Machine-learning estimates for possibly hypothetical materials (not first-principles results)

Calculations on Ta25SbMo7W7 (P1) with ML-r²SCAN yield an unscreened plasma frequency of 3.6 eV.
With ML-r²SCAN, we obtain for Y4IrAl3 (Pmm2) an unscreened plasma frequency of 2.9 eV.
Calculations on Ag8In2Sn (C2/m) with ML-r²SCAN yield an unscreened plasma frequency of 6.7 eV.
With ML-r²SCAN, we obtain for ScPt3In2 (R-3) an unscreened plasma frequency of 3.8 eV.
Calculations on Ba4Nb (Cmce) with ML-r²SCAN+rVV10 yield an unscreened plasma frequency of 1.6 eV.
Calculations on SbLaAuSi3 (Fmmm) with ML-r²SCAN yield an unscreened plasma frequency of 3.5 eV.
Calculations on Y3TaRu4 (P3m1) with ML-r²SCAN yield an unscreened plasma frequency of 4.1 eV.
Calculations on Hf5Th14Ti21N40 (Cmmm) with ML-r²SCAN yield a r2SCAN plasma frequency of 3.2 eV.
With ML-r²SCAN, we obtain for La2C2Te (C2/c) an unscreened plasma frequency of 1.6 eV.
Calculations on Mg2Cu7In2 (Imm2) with ML-r²SCAN yield an unscreened plasma frequency of 6.2 eV.
With ML-r²SCAN, we obtain for Sr2Ga2Al (P4/mbm) an unscreened plasma frequency of 3.7 eV.
Calculations on Sc3Ni8Sn (P3m1) with ML-r²SCAN yield an unscreened plasma frequency of 2.3 eV.
Calculations on Mg5AuZn2 (P21) with ML-r²SCAN yield an unscreened plasma frequency of 5.0 eV.
With ML-r²SCAN, we obtain for Sc8ZnGa2 (Immm) an unscreened plasma frequency of 1.8 eV.
Calculations on Ba4MgAg (P4/mmm) with ML-r²SCAN yield an unscreened plasma frequency of 2.5 eV.
Calculations on Y6Au5Sn (Cmmm) with ML-r²SCAN yield an unscreened plasma frequency of 3.5 eV.
Calculations on BaCa4 (C2/m) with ML-r²SCAN yield an unscreened plasma frequency of 2.0 eV.
Calculations on SrCaZn (I4mm) with ML-r²SCAN yield an unscreened plasma frequency of 4.3 eV.
With ML-r²SCAN, we obtain for LiTaNbB6 (P21/m) an unscreened plasma frequency of 4.4 eV.
With ML-r²SCAN, we obtain for YPdAl3 (Pnma) an unscreened plasma frequency of 3.7 eV.
With ML-r²SCAN+rVV10, we obtain for Pd3AuAg8 (R-3) an unscreened plasma frequency of 6.5 eV.
Calculations on Ba4Zn4N (I4/mmm) with ML-r²SCAN yield an unscreened plasma frequency of 2.6 eV.
With ML-r²SCAN, we obtain for La2CuSc3In4 (P-4m2) an unscreened plasma frequency of 2.2 eV.
With ML-r²SCAN, we obtain for LaGeAs2 (R-3m) an unscreened plasma frequency of 4.5 eV.
With ML-r²SCAN, we obtain for Li4La4ThGa5Pt4 (P4_2/mnm) an unscreened plasma frequency of 2.4 eV.
With ML-r²SCAN, we obtain for TaMnGe (Pnma) an unscreened plasma frequency of 2.3 eV.
With ML-r²SCAN+rVV10, we obtain for La6Ge3SeS2 (C2/m) an unscreened plasma frequency of 1.4 eV.
Calculations on HfZnPd19Au7 (I4/mmm) with ML-r²SCAN yield an unscreened plasma frequency of 4.1 eV.
With ML-r²SCAN, we obtain for YHf2Cr4S4 (Immm) an unscreened plasma frequency of 2.1 eV.
With ML-r²SCAN, we obtain for Sr3Mg2In7 (R-3m) an unscreened plasma frequency of 4.7 eV.
With ML-r²SCAN, we obtain for TaNi9Al2 (P4/mmm) an unscreened plasma frequency of 2.4 eV.
Calculations on Ir12CuB5 (Immm) with ML-r²SCAN yield an unscreened plasma frequency of 3.7 eV.